At the ML-r2SCAN+rVV10 level, Ag₂BaGeSe₄ (space group I222) shows a formation energy per atom of -0.8 eV atom⁻¹. According to ML-DFT-r2SCAN, Li7O3 (space group R-3m) has a formation energy per atom of -1.7 eV atom⁻¹.